Q: What does ML-r²SCAN+rVV10 give for melt-quenched amorphous H<sub>0.44</sub>Si<sub>0.38</sub>N<sub>0.18</sub> (2.139 g/cm3) (remark: a learned potential made the glass)?
A: The formation energy is -0.26 eV/atom.

Q: What does ML-r²SCAN+rVV10 give for melt-quenched amorphous Al<sub>2</sub>O<sub>3</sub>-La<sub>2</sub>O<sub>3</sub>-B<sub>2</sub>O<sub>3</sub>-SiO<sub>2</sub> (23.8 mol% La<sub>2</sub>O<sub>3</sub>, 9.5 mol% B<sub>2</sub>O<sub>3</sub> and 9.5 mol% SiO<sub>2</sub>, balance Al<sub>2</sub>O<sub>3</sub>) (remark: a learned potential made the glass)?
A: The formation energy is -3.31 eV/atom.

Task: estimate the ML-r²SCAN+rVV10 result for melt-quenched amorphous Ag<sub>4</sub>S<sub>11</sub>Te<sub>85</sub> (remark: a learned potential made the glass).
Answer: formation energy 0.12 eV/atom

Task: estimate the ML-r²SCAN+rVV10 result for amorphous W77Sn23 oxide (remark: a learned potential made the glass).
Answer: formation energy -2.13 eV/atom